Surrogate-model predictions

At the ML-estimated r2SCAN meta-GGA level, interstitial Cr (Crᵢ) diffusion in rutile germanium(IV) oxide (q=0) shows a migration barrier of 0.64 eV.
At the ML-HSE06 hybrid DFT level, Ag on Si's site next to Pd on Si's site in diamond cubic Si (Fd-3m) shows a pairing energy (Ag_Si× + Pd_Si• → (Ag_Si–Pd_Si)•, isolated defects minus complex) of 1.55 eV.
At the surrogate HSE06 hybrid DFT level, an O monovacancy complexed with Na replacing Hf (VO–NaHf) in baddeleyite-type hafnium(IV) oxide (remark: shallow levels aren't counted) shows a (1-/2-) thermodynamic transition level below the conduction band edge of 1.04 eV.
At the ML-HSE06 hybrid DFT level, Ti replacing Al complexed with Fe replacing Al (TiAl–FeAl) in aluminium nitride (AlN) (remark: shallow levels aren't counted) shows a (1-/2-) thermodynamic transition level above the valence band edge of 5.47 eV.
According to surrogate HSE06 hybrid DFT, a C interstitial defect complexed with F replacing N (Cᵢ–F_N) in gallium mononitride (GaN) (remark: shallow levels aren't counted) has a (4+/2+) thermodynamic transition level below the conduction band edge of 3.1 eV.
According to ML-estimated HSE06 hybrid DFT, Sr on Si's site next to interstitial O in β-Si3N4 (P63/m) has a pairing energy (neutral pair from neutral constituents, isolated defects minus complex) of 1.76 eV.
According to surrogate HSE06 hybrid DFT, Li migration by the vacancy mechanism in SiC (P63mc) (4H, on Si's site, paired with a vacancy of Si, charge -1) has a migration barrier of 4.59 eV.
At the ML-estimated HSE06 hybrid DFT level, interstitial Pd (Pdᵢ) diffusion in zinc monoselenide (ZnSe) (q=0) shows a migration barrier of 0.43 eV.
According to estimated HSE06 hybrid DFT, In on Sn's site next to Mg on Sn's site in rutile SnO2 (P42/mnm) (remark: shallow levels aren't counted) has a (1-/2-) thermodynamic transition level above the valence band edge of 1.52 eV.
According to surrogate HSE06 hybrid DFT, I on O's site next to Zr on La's site in hexagonal La2O3 (P-3m1) (remark: shallow levels aren't counted) has a (6+/4+) thermodynamic transition level above the valence band edge of 0.23 eV.
According to ML-estimated HSE06 hybrid DFT, a Mn interstitial defect complexed with C replacing Al (Mnᵢ–C_Al) in alpha-aluminum(III) oxide (R3̄c) has a pairing energy (Fermi level in the middle of the gap, isolated defects minus complex) of 2.41 eV.
At the ML-estimated HSE06 hybrid DFT level, a Cu interstitial defect complexed with Y replacing Si (Cuᵢ–Y_Si) in sinoite (disilicon dinitride oxide) (remark: shallow levels aren't counted) shows a (2+/1+) thermodynamic transition level above the valence band edge of 0.13 eV.
According to ML-estimated r2SCAN meta-GGA, interstitial Cl (Clᵢ) diffusion in bixbyite yttrium sesquioxide (q=-1) has a migration barrier of 1.62 eV.
According to ML-predicted HSE06 hybrid DFT, a N interstitial defect complexed with a Hf monovacancy (Nᵢ–V_Hf) in hafnium zirconate (HfZrO₄) (Pc) (chemically ordered alloy) has a pairing energy (V_Hf′′′′ + Nᵢ• → (V_Hf–Nᵢ)′′′, isolated defects minus complex) of 2.51 eV.
According to surrogate r2SCAN meta-GGA, V_Sc-mediated Cd_Sc diffusion in bixbyite scandium sesquioxide (q=-4) has a migration barrier of 2.31 eV.
According to ML-HSE06 hybrid DFT, a native O interstitial complexed with As replacing Mg (Oᵢ–As_Mg) in magnesium monoxide (MgO) (remark: shallow levels aren't counted) has a (2+/1+) thermodynamic transition level below the conduction band edge of 4.46 eV.
According to estimated HSE06 hybrid DFT, a N interstitial defect complexed with a Ga monovacancy (Nᵢ–V_Ga) in β-gallium sesquioxide (C2/m) has a pairing energy (V_Ga′ + Nᵢ•• → (V_Ga–Nᵢ)•, isolated defects minus complex) of 3.74 eV.
According to ML-estimated HSE06 hybrid DFT, Re replacing W complexed with Al replacing W (ReW–AlW) in 2H-tungsten(IV) sulfide (remark: shallow levels aren't counted) has a (0/1-) thermodynamic transition level above the valence band edge of 0.01 eV.
According to estimated HSE06 hybrid DFT, a H interstitial defect complexed with a Cr interstitial defect (Hᵢ–Crᵢ) in α-quartz silicon(IV) oxide (remark: shallow levels aren't counted) has a (3+/2+) thermodynamic transition level above the valence band edge of 1.55 eV.
According to surrogate HSE06 hybrid DFT, Ba on La's site next to Mg on Al's site in rhombohedral LaAlO3 (R-3c) (remark: shallow levels aren't counted) has a (2+/1+) thermodynamic transition level above the valence band edge of 0.09 eV.
At the surrogate HSE06 hybrid DFT level, P replacing Ga complexed with a Ga antisite on the As site (PGa–GaAs) in gallium monoarsenide (GaAs) shows a pairing energy (Ga_As′′ + P_Ga× → (Ga_As–P_Ga)′′, isolated defects minus complex) of 1.28 eV.
According to estimated HSE06 hybrid DFT, In on Mo's site next to W on Mo's site in 2H-MoS2 (P63/mmc) (remark: shallow levels aren't counted) has a (1-/2-) thermodynamic transition level above the valence band edge of 0.46 eV.
At the ML-HSE06 hybrid DFT level, C replacing O complexed with C replacing O (CO–CO) in zinc monoxide (ZnO) (remark: shallow levels aren't counted) shows a (0/1-) thermodynamic transition level above the valence band edge of 2.46 eV.
According to estimated HSE06 hybrid DFT, Se on P's site next to interstitial vanadium (V, which isn't a vacancy) in zinc-blende InP (F-43m) has a pairing energy (neutral pair from neutral constituents, isolated defects minus complex) of 0.23 eV.